Surrogate-model predictions

| compound | space group | case | theory | remark | result |
|---|---|---|---|---|---|
| MgO | - | Al_Mg-Nb_Mg | surrogate hybrid DFT (HSE06) | - | binding energy (positive if they attract) (Al_Mg(+1) + Nb_Mg(0) → Al_Mg–Nb_Mg(+1)) 0.12 eV |
| Si | - | Cl_Si-F_i | surrogate hybrid DFT (HSE06) | - | binding energy (positive if they attract) (Cl_Si(+1) + F_i(+1) → Cl_Si–F_i(+2)) 2.08 eV |
| SiC | P63mc | migration of the Co interstitial, 4H, neutral | surrogate hybrid DFT (HSE06) | - | migration barrier 1.54 eV |
| α-quartz SiO2 | P3221 | Ga on Si's site next to interstitial H | ML-predicted hybrid DFT (HSE06) | shallow levels aren't counted | transition level below conduction band (0/-2) 1.34 eV |
| tungstenite (WS2) | P63/mmc | P_S-V_S | ML-hybrid DFT (HSE06) | - | binding energy (positive if they attract) (P_S(-1) + v_S(-1) → P_S–v_S(-2)) -0.12 eV |
| rutile TiO2 | P42/mnm | Zn on Ti's site next to interstitial N | surrogate hybrid DFT (HSE06) | shallow levels aren't counted | transition level above valence band (+3/+1) 0.6 eV |
| BN | F-43m | Mo_B-S_N | ML-hybrid DFT (HSE06) | - | binding energy (positive if they attract) (Mo_B(0) + S_N(+1) → Mo_B–S_N(+1)) 0.47 eV |
| wurtzite BeO | P63mc | Li on Be's site next to P on Be's site | ML-predicted hybrid DFT (HSE06) | shallow levels aren't counted | transition level above valence band (-2/-4) 8.91 eV |